About these data: all values are estimated by a machine-learned model of the named method and are neither calculated nor measured. Some random noise has been added.

ML-predicted DFT-r2SCAN predicts the interfacial work of separation (both surfaces relaxed, impurity retained by the one that binds it more strongly) for Sr-terminated SrHfO3 (101) covered first with 3.0 atoms/nm² of chlorine and then with Pt (001) (remark: not checked against measurements) to be 0.35 J m-2.
In the case of the Nb_i defect at the buried interface of Pt2Sn3-covered Si (111) (remark: an idealized interface), the bulk-to-interface segregation energy from ML-predicted DFT-r2SCAN is about -2.3 eV.
Entry for an interface between a-Y2O3 and Si (100) containing the H_i defect (remark: an idealized interface; a learned potential made the glass): ML-predicted DFT-r2SCAN best-site segregation energy = 0.0 eV.
[ML-predicted DFT-HSE06] The pair binding energy (neutral defects, isolated defects minus complex) for the Sn-Ni pair (Sn_Ge–Niᵢ) in diamond-cubic Ge (Fd3̄m) is 0.01 eV.
ML-predicted DFT-r2SCAN segregation energy (dopant energy at the best interface site minus that inside the semiconductor) for substitutional antimony at the plane of contact between Ga and Si (110) (remark: an idealized interface): -1.14 eV.
Next is Sn (100) on VC (110) with a sheet density of 4.1e14 silicon atoms per cm² between them (remark: not checked against measurements), where ML-predicted DFT-r2SCAN puts the impurity-modified work of separation at 1.0 J m-2.
We consider the Ru (0001)/CdF2 (111) interface with an amount of fluorine equivalent to 0.85 ML (remark: not checked against measurements), for which the ML-predicted DFT-r2SCAN work of separation is 0.2 J m-2.
The binding energy (positive if they attract) (between neutral defects) for a Sn–Au defect pair (SnGe–AuSi) in zinc-blende Si0.5Ge0.5 (atomically ordered alloy), according to ML-predicted DFT-HSE06, is 0.3 eV.
According to ML-predicted DFT-HSE06, the binding energy E_b (energy cost of separating the pair) for neutral defects for As on O's site next to interstitial S in cubic Sc2O3 (Ia-3) equals 1.68 eV.
Using ML-predicted DFT-r2SCAN, we find that the relaxed adhesion energy (work per area to split the interface, minimized over which surface keeps the impurity) for Pd2Si (10-11) covered first with 11.7 atoms/nm² of fluorine and then with Cu (111) (remark: not checked against measurements) is 0.5 J m-2.
In this work, the binding energy (positive if they attract) (between neutral defects) for a complex of boron replacing cerium and hafnium in an interstitial position in fluorite CeO$_{2}$ at the ML-predicted DFT-HSE06 level is 4.89 eV.
We consider an interface between a-In0.9P0.1O1.6 and Si (100) containing the selenium-on-Si substitution (remark: an idealized interface; a learned potential made the glass), for which the ML-predicted DFT-r2SCAN segregation energy (dopant energy at the best interface site minus that inside the semiconductor) is about -1.8 eV.
Estimated relaxed work of separation (cost per unit area of detaching the film, with the impurity on the more favourable face) for Pd2Si (0001) coated with Ir (001), with sulfur at 0.53 monolayer coverage at the boundary (remark: this method has passed no lab check, and failed one on pairs that react) (ML-predicted r2SCAN+rVV10): about 1.2 J m-2.
According to ML-predicted DFT-HSE06, the capture energy (drop in energy on adding one neutral interstitial to the neutral cluster) for an extra nickel atom between lattice sites attached to a cluster of one Ge substituted next to a vacancy in Si (elemental silicon) equals 3.6 eV.
Density functional theory with ML-predicted DFT-r2SCAN puts the energy of segregation (dopant at the optimal interface site minus dopant in the semiconductor) for an interstitial molybdenum atom sitting between the YB12 film and the Si (110) surface (remark: an idealized interface) at -1.5 eV.
